entry: NdCo4As12 | ML-estimated characteristic Debye temperature | 420 kelvins
The standard ML-estimated Debye temperature of TlCaF3 is 330 K.
Cd0.3Hg0.7F2 -> ML-estimated characteristic Debye temperature: 214 kelvins
As discussed, the ML-estimated characteristic Debye temperature of AlBV is 800 K.
At room temperature, TaInTe2 has an ML-estimated Debye characteristic temperature of 142 K.
Update: NaInSi2Se6 (C2/c, No. 15) ML-estimated Debye temperature Θ_D is 215 K.
The ML-estimated Debye temperature θ_D of K2Al2As3 is 240 K.